# Values estimated by a neural network for materials that may not exist (not simulated directly)

With ML-DFT (r2SCAN), we obtain for trigonal calcium gallium hydride (Ca3Ga4H6) (#162) a rigidity modulus of 31.1 GPa.
Calculations on orthorhombic intermetallic IrPtGa (#31) with ML-DFT (r2SCAN) yield a rigidity modulus of 83 GPa.
With ML-DFT (r2SCAN), we obtain for orthorhombic titanium molybdenum boride (TiMoB2) (#26) a rigidity modulus of 223 GPa.
With ML-DFT (r2SCAN), we obtain for monoclinic Gd3Si2O6F5 (#12) a rigidity modulus of 54 GPa.